Surrogate-model predictions

Task: estimate the surrogate HSE06 result for the Na_i defect in the first coordination shell of Cl substituting for O in α-Al2O3 (remark: shallow levels aren't counted).
Answer: +2/0 thermodynamic level (from VBM) 6.95 eV

Task: estimate the ML-estimated HSE06 result for Zr substituting for In next to a C atom at an interstitial site in zinc-blende InP in F-43m (remark: shallow levels aren't counted).
Answer: energy of the 0/-1 transition above the valence band top 1.34 eV

Task: estimate the ML-estimated r2SCAN result for the interstitial As atom [+2] in 4H-SiC.
Answer: hopping barrier for long-range diffusion 2.28 eV

Q: What does ML-estimated HSE06 give for the first-neighbour pair formed by B substituting for Si and a single S atom replacing Si in c-Si?
A: The binding energy with pair and constituents neutral is 1.4 eV.

Q: What does surrogate r2SCAN give for Bi interstitial, q = +3 in MoS2 in P63/mmc (bulk 2H)?
A: The kinetic barrier to long-range diffusion is 1.6 eV.

Task: estimate the ML-estimated HSE06 result for the P_Ga-Sc_Ga pair in monoclinic Ga2O3 (remark: shallow levels aren't counted).
Answer: energy of the +2/0 transition above the valence band top 3.65 eV

Q: What does ML-predicted HSE06 give for the Ti-on-In substitution immediately neighbouring substitutional Be on the In site in bixbyite In2O3 (remark: shallow levels aren't counted)?
A: The +2/+1 level, VBM-referenced is 0.64 eV.

Q: What does ML-HSE06 give for a vacant hafnium site beside a Se_O substitution in monoclinic HfO2 (remark: shallow levels aren't counted)?
A: The transition level above valence band (+4/+2) is 1.49 eV.

Task: estimate the ML-HSE06 result for the Be_Zr-Na_Zr complex in monoclinic ZrO2 (remark: shallow levels aren't counted).
Answer: transition level above valence band (0/-1) 0.86 eV

Task: estimate the ML-predicted HSE06 result for a cadmium atom occupying a hafnium site next to a sodium atom at an interstitial site in Hf0.5Zr0.5O2 in hafnia's polar orthorhombic form, with Hf and Zr in alternate (001) planes.
Answer: pair binding energy for a Fermi level at the conduction band's bottom 0.79 eV

Task: estimate the ML-predicted HSE06 result for As replacing a Ge atom next to Mg substituting for Ge in rutile GeO2 (remark: shallow levels aren't counted).
Answer: 0/-1 level relative to the VBM 0.85 eV

Task: estimate the ML-predicted HSE06 result for a complex of In replacing a B atom and a B vacancy in c-BN (remark: shallow levels aren't counted).
Answer: transition level above valence band (-1/-2) 3.09 eV

Q: What does surrogate HSE06 give for P occupying one Si site as a nearest neighbour of the Ni_i defect in zinc-blende SiGe in F-43m (an ordered alloy)?
A: The binding energy (positive if they attract) (P_Si(+1) + Ni_i(0) → P_Si–Ni_i(+1)) is 0.02 eV.

Task: estimate the ML-HSE06 result for Ba_Sn + V_Sn complex, q = -6 in SnO2 in P42/mnm (rutile).
Answer: diffusion barrier 2.89 eV

Q: What does ML-predicted HSE06 give for diffusing N interstitials with charge +5 in LaAlO3 (rhombohedral)?
A: The kinetic barrier to long-range diffusion is 2.14 eV.

Q: What does ML-predicted HSE06 give for an empty N lattice site paired with Cl substituting for N at nearest-neighbour distance in wurtzite AlN?
A: The binding energy (positive if they attract) (Cl_N(0) + v_N(-1) → Cl_N–v_N(-1)) is 2.01 eV.

Task: estimate the estimated HSE06 result for a vacancy of N next to interstitial Li in β-Si3N4 in P63/m.
Answer: neutral binding energy 4.19 eV

Q: What does ML-estimated HSE06 give for interstitial Co in the +3 charge state in Ge in Fd-3m (diamond-cubic)?
A: The activation energy for migration is 0.73 eV.

Task: estimate the ML-HSE06 result for a complex of Re at a C site and Se replacing a C atom in diamond (remark: shallow levels aren't counted).
Answer: +2/+1 level, VBM-referenced 2.08 eV

Q: What does ML-estimated HSE06 give for a single Mg atom replacing Ca directly beside Re substituting for Ca in cubic CaF2?
A: The neutral complex dissociation energy is 0.22 eV.

Q: What does ML-predicted HSE06 give for the Mg_B-N_As complex in cubic BAs in F-43m?
A: The binding energy for Mg_B(-1) + N_As(0) → Mg_B–N_As(-1) is 1.47 eV.

Q: What does ML-predicted r2SCAN give for Hf atom at an interstitial site carrying total charge +1 in cuprite Cu2O?
A: The migration barrier is 1.13 eV.

Task: estimate the surrogate HSE06 result for a complex of a germanium atom occupying a gallium site and substitutional rhenium on the gallium sublattice in wurtzite GaN.
Answer: reaction energy gain for Ge_Ga(+1) + Re_Ga(-1) → Ge_Ga–Re_Ga(0) 0.46 eV

Q: What does ML-predicted HSE06 give for Be on Si's site next to Sn on Si's site in α-quartz SiO2?
A: The fixed-charge binding energy for Be_Si(0) + Sn_Si(0) → Be_Si–Sn_Si(0) is 0.82 eV.